Na2FeSc3O7 in P63/mmc, #194 was studied in ML-r2SCAN+U, where its estimated VBM–CBM gap equals 2.20 eV.